Estimates, from a fitted model

ML-estimated volume per atom [Å³ per atom]
TmIn₅Fe = 22
CsH₃CSeO₄ = 14.6
SrPHO4 = 12.1
Mg0.962Al0.098Si0.94Te1.1956O1.7934 = 21
ZnFeCuF₇ = 12.0
As₃Cl₃O₁₆Ti₂Zn₆ = 14.1
HNdWO₅ = 12.3